Surrogate-model predictions for known or invented materials (not simulated directly):

crystal & symmetry & method & formation enthalpy [eV atom⁻¹] \\
\hline
monoclinic In₂GaSnSe₆ & C2/c & ML-r2SCAN+rVV10 & -0.5 \\
Gd5Au2Ga & I4/mcm & ML-DFT (r2SCAN) & -0.6 \\